ML estimates for materials that may not exist (not calculations)

Formula, Space group, Theory, Bulk modulus K [GPa]
In32O47Se, R3, ML-r²SCAN, 164
Zr5ScPb3, P63/mcm, ML-r²SCAN, 100
Sr6TcIr4O20, R3c, ML-r²SCAN, 116
Cu4ScSb, P-6m2, ML-r²SCAN, 115
CrAu8Zn2, C2/m, ML-r²SCAN, 137
Be7H20C21N8, Ibam, ML-r2SCAN+rVV10, 24.1
HMnAs2O7, P21/c, ML-r2SCAN+U, 52
ordered K0.5Na0.5NbTe2, P-3m1, ML-r2SCAN+rVV10, 53
YZr6Bi3B3C, Cmc21, ML-r2SCAN+rVV10, 111
Na2ZnHfO4, Pc, ML-r²SCAN, 79
Sr3SbPd, P-62m, ML-r2SCAN+rVV10, 35.2
Au2Ti2O7, P21, ML-r2SCAN+U, 121
ThCuVO, P4/nmm, ML-r2SCAN+rVV10, 129
Gd6Co2Ga, Immm, ML-r²SCAN, 51.8
TcMoF8, Cmmm, ML-r2SCAN+U+rVV10, 44.0
RuIr2, Immm, ML-r²SCAN, 363
MnS2O5, C2/c, ML-r2SCAN+U, 35.5
Ca(AsF6)F, P21/c, ML-r2SCAN+rVV10, 42.7
MnAsS4, Immm, ML-r2SCAN+rVV10, 48.1
SrY3Zn2As3O15, P6222, ML-r²SCAN, 128
Y2Al3GaFeNi3, P4/mmm, ML-r²SCAN, 109
TiSc4As3S, C2/m, ML-PBEsol, 100
CsZn2HP2O8, Cmce, ML-r²SCAN, 43.6
Cr3N3H2, P1, ML-r²SCAN, 156
BaSr2La3Zn2In, P-62m, ML-r²SCAN, 27.2
C6H10CdCl4N2, P21/c, ML-r2SCAN+rVV10, 19.5
Sc2Hf5NbN8, P4/mmm, ML-r²SCAN, 272
LuH2Au2C, P4/mmm, ML-r²SCAN, 124
YAg2BS4, P1, ML-r²SCAN, 66
Ga3MoO6, R-3, ML-r2SCAN+U+rVV10, 223
AlGaAsP, P1, ML-r²SCAN, 82
PuSe2O6, Pbcn, ML-r2SCAN+rVV10, 57